ML estimates for possibly hypothetical materials:

According to ML-r2SCAN+U, the (10-10) surface of LaFeTeSe6 (space group P-31c) has a surface energy σ of 0.25 J m-2.

According to ML-PBEsol with spin–orbit coupling, YMg2Pd3 (space group No. 123) has an electron-phonon resistivity at 300 K of 10.8 micro-ohm cm.